formula  method  remark  work of separation W_sep [J/m²]
Fm-3m LaMg3(110)/P63/mmc BaAgSb(11-20)  ML-r2SCAN+rVV10  this method failed a lab check  1.32
Pnma Cr3C(010)/P42/mnm MgF2(100)  ML-r2SCAN+rVV10  this method failed a lab check  1.08